Learned estimates of DFT results for real and hypothetical materials (not simulated directly):

Within ML-DFT (r2SCAN), a (100)-oriented CaY$_3$Si$_8$ surface (No. 115) is found to have a work function φ of 3.84 eV.

Within ML-r2SCAN+rVV10, Cs2AgScBr6 (Fm-3m) is found to have an estimated band gap E$_g$ of 3.04 eV.

Within ML-r2SCAN+rVV10 with HSE06 band edges, R32 Ga7Te10(01-12) on Fm-3m CeO2(110) is found to have a band offset VBM(Ga$_7$Te$_{10}$) − VBM(CeO$_2$) of 2.16 eV.

Within ML-r2SCAN+rVV10, Te17H26C15N2O6 (Cm) is found to have a valence-band hole effective mass of 0.92 m_e.

Within ML-DFT (r2SCAN), TiVB$_3$ (No. 51) is found to have a room-temperature resistivity of 12.1 μΩ cm.

Within ML-r2SCAN with hybrid band edges, amorphous Ti0.8Ca0.2O1.8 on GaN (remark: a learned potential made the glass; this method failed a lab check) is found to have a conduction band offset (CBO, Ti$_{0.8}$Ca$_{0.2}$O$_{1.8}$ relative to GaN) of 0.86 eV.

Ba$_6$NaNb$_{27}$Ru$_3$O$_{40}$ (No. 6) was studied in ML-DFT (r2SCAN), where its estimated band gap E$_g$ equals 0.00 eV.

The (10-1) surface of La3Ni2Zn (P21/c) was studied in ML-DFT (r2SCAN), where its work function φ equals 2.62 eV.

Within ML-DFT (r2SCAN), Sc6MnPt5 (Immm) is found to have a B$_0$ of 132 GPa.

Within ML-r2SCAN+rVV10, a Re(10$\bar{1}$0) contact to ML GaS is found to have an energy per unit area to separate the interface into unrelaxed slabs of 1.67 J m-2.

the Zn$_x$Cd$_{1-x}$S (x = 0.625)–Zn$_x$Cd$_{1-x}$S (x = 0.375) heterointerface on a (001) GaAs substrate was studied in ML-HSE06 + spin-orbit coupling (remark: this method failed a lab check), where its band offset VBM(Zn$_{0.625}$Cd$_{0.375}$S) − VBM(Zn$_{0.375}$Cd$_{0.625}$S) equals 0.06 eV.

cobalt fluoride (CoF$_2$) (No. 60) was studied in ML-hybrid DFT (HSE06), where its estimated band gap E$_g$ equals 5.07 eV.

Rb4CrS4 (P42/nmc) was studied in ML-r2SCAN and r2SCAN+rVV10, where its total (electronic + ionic) dielectric constant equals 7.1.

amorphous Fe33Ti31Nb28Hf8 oxide was studied in ML-DFT (r2SCAN) (remark: a learned potential made the glass), where its static dielectric constant equals 22.7.

β-Al1.25In0.25Ga0.5O3/β-Al0.75In0.25GaO3 on β-AlIn0.25Ga0.75O3(−201) was studied in an ML model of a dielectric-dependent hybrid + spin-orbit coupling (remark: this method failed a lab check), where its band offset VBM(β-Al$_{1.25}$In$_{0.25}$Ga$_{0.5}$O$_3$) − VBM(β-Al$_{0.75}$In$_{0.25}$GaO$_3$) equals -0.18 eV.

The (11$\bar{2}$6) face of lead(IV) oxide (PbO$_2$) (No. 166) was studied in ML-r2SCAN+U, where its IP equals 7.58 eV.